Estimated by a model fitted to DFT

When TaNi2(110) on Nb2B3(010) is calculated with surrogate r2SCAN+rVV10, the work of separation per unit area is 4.4 J m⁻².
We ran surrogate r2SCAN+rVV10 on zirconium silicate (100) on red lead (110) and found that its work of separation per unit area is 0.85 J m⁻².
When cesium fluoride (100) on Ca4As2O(101) is calculated with surrogate r2SCAN+rVV10, the work of separation per unit area is 0.83 J m⁻².
When Co2FeSi(111) on lanthanum tristannide (111) is calculated with surrogate r2SCAN+rVV10, the work of separation per unit area is 3.03 J m⁻².
When TbMg(100) on potassium auride oxide (110) is calculated with surrogate r2SCAN+rVV10 (remark: this method failed a lab check: work of separation), the work of separation per unit area is 1.13 J m⁻².
We ran surrogate r2SCAN+rVV10 on lead(001) on a rutile-structured silica(110) substrate (remark: this method failed a lab check: a work of adhesion's change between two substrates) and found that its interface separation energy is 0.5 J m⁻².
We ran surrogate r2SCAN+rVV10 on manganese arsenide (10-10) on holmium(10-10) and found that its work of separation per unit area is 3.11 J m⁻².
When P-6m2 WC(10-10) on I41/amd NbBO4(110) is calculated with surrogate r2SCAN+rVV10 (remark: this method failed a lab check: work of separation), the work of separation per unit area is 1.31 J m⁻².